# ML estimates for known or invented materials

According to ML-r²SCAN+rVV10, a film of tetragonal Sn(100) on hexagonal CdSe(10-10) (remark: this method failed a lab check) has an ideal work of separation of 0.48 J m⁻².
At the ML-r²SCAN+rVV10 level, P213 RhSi(111) on Pnma SrY2O4(100), fit 2 (remark: this method failed a lab check) shows an ideal work of separation of 1.54 J m⁻².
At the ML-r²SCAN+rVV10 level, a film of cubic Ag(111) on orthorhombic PbZrO3(100) (remark: this method failed a lab check) shows an ideal work of separation of 0.63 J m⁻².
According to ML-r²SCAN+rVV10, a film of tetragonal MnO2(100) on hexagonal WS2(0001) (remark: this method failed a lab check) has an ideal work of separation of 0.35 J m⁻².
According to ML-r²SCAN+rVV10, a film of orthorhombic ScGe(111) on cubic PbSe(100) (remark: this method failed a lab check) has an ideal work of separation of 0.84 J m⁻².
At the ML-r²SCAN+rVV10 level, a film of cubic LaMg(100) on trigonal SiO2(10-10) (remark: this method failed a lab check) shows an ideal work of separation of 3.25 J m⁻².
According to ML-r²SCAN+rVV10, P21/m MoTe2(001) on Pnma SrCaGe(001) (remark: this method failed a lab check) has an ideal work of separation of 0.82 J m⁻².
According to ML-r²SCAN+rVV10, a film of tetragonal Zr9S2(001) on cubic BaTe(100), coincidence cell 2 (remark: this method failed a lab check) has an ideal work of separation of 1.16 J m⁻².